Estimated by a model fitted to DFT

[estimated r²SCAN] HfO2 [P21/c], Ru migration by the interstitial mechanism, monoclinic, charge +2: migration barrier = 3.64 eV
[ML-estimated HSE] 4H-silicon carbide, pair made of Cl at an interstitial site and F at an interstitial site (remark: shallow levels aren't counted): transition level above valence band (+2/0) = 0.63 eV